{"compound": "Hg2ZnTe3", "space_group": "Cc", "system": "Te antisite on the Zn site", "method": "ML-r2SCAN+rVV10 with HSE06 band edges", "remark": "further charges may be stable", "transition level below conduction band (0/-1) [eV]": 0.0}
{"compound": "ordered Mg0.25Zn0.75S", "space_group": "I-42m", "system": "Li dopant on a Mg site", "method": "ML-r2SCAN with HSE06 band edges", "remark": "further charges may be stable", "transition level below conduction band (0/-1) [eV]": 3.1}
{"compound": "ordered W0.5Mo0.5S2", "space_group": "Amm2", "system": "Re dopant on a W site", "method": "ML-r2SCAN+rVV10 with HSE06 band edges", "remark": "further charges may be stable", "transition level below conduction band (0/-1) [eV]": 0.1}
{"compound": "Ba8Sm10O5(BO3)12", "space_group": "P-1", "system": "O self-interstitial", "method": "ML-DFT-HSE06", "remark": "further charges may be stable; 4f levels left out", "transition level below conduction band (0/-1) [eV]": 3.5}
{"compound": "SiC", "space_group": "F-43m", "system": "Co dopant on a Si site", "method": "ML-DFT-HSE06", "remark": "further charges may be stable", "transition level below conduction band (0/-1) [eV]": 0.6}
{"compound": "beta-Mg2Si", "system": "Cu dopant on a Mg site", "method": "ML-r2SCAN with HSE06 band edges", "remark": "further charges may be stable", "transition level below conduction band (0/-1) [eV]": 0.5}
{"compound": "MgCdSn2As4", "space_group": "I-4", "system": "Ir dopant on a Mg site", "method": "ML-r2SCAN+rVV10 with HSE06 band edges", "remark": "further charges may be stable", "transition level below conduction band (0/-1) [eV]": 0.0}
{"compound": "ZnFe3H24C16O24", "space_group": "P2_1/c", "system": "N dopant on an O site", "method": "ML-DFT-HSE06", "remark": "further charges may be stable", "transition level below conduction band (0/-1) [eV]": 1.2}
{"compound": "Ca4SnSi3O12", "space_group": "I4mm", "system": "Ga dopant on a Sn site", "method": "ML-r2SCAN with HSE06 band edges", "remark": "further charges may be stable", "transition level below conduction band (0/-1) [eV]": 4.3}
{"compound": "CdGa4Sb4Se", "space_group": "R3m", "system": "Te on Sb's site", "method": "ML-r2SCAN+rVV10 with HSE06 band edges", "remark": "further charges may be stable", "transition level below conduction band (0/-1) [eV]": 0.0}
{"compound": "PrOCl", "space_group": "P4/nmm", "system": "Cl self-interstitial", "method": "ML-r2SCAN+rVV10 with HSE06 band edges", "remark": "further charges may be stable; 4f levels left out", "transition level below conduction band (0/-1) [eV]": 4.1}
{"compound": "InSbS3", "space_group": "I-42d", "system": "N on S's site", "method": "ML-DFT-HSE06", "remark": "further charges may be stable", "transition level below conduction band (0/-1) [eV]": 1.7}
{"compound": "MnC4N2H4Cl2", "space_group": "P-1", "system": "N vacancy", "method": "ML-DD-RSH-CAM", "remark": "further charges may be stable", "transition level below conduction band (0/-1) [eV]": 2.0}
{"compound": "Bi2Te3", "space_group": "R-3m", "system": "Mg dopant on a Bi site", "method": "ML-DFT-HSE06", "remark": "further charges may be stable", "transition level below conduction band (0/-1) [eV]": 0.8}
{"compound": "KCdSb", "space_group": "P4/nmm", "system": "Cd antisite on the K site", "method": "ML-r2SCAN+rVV10 with HSE06 band edges", "remark": "further charges may be stable", "transition level below conduction band (0/-1) [eV]": 0.1}
{"compound": "As2S3", "space_group": "P2_1/c", "system": "P dopant on a S site", "method": "ML-DD-RSH-CAM", "remark": "further charges may be stable", "transition level below conduction band (0/-1) [eV]": 1.6}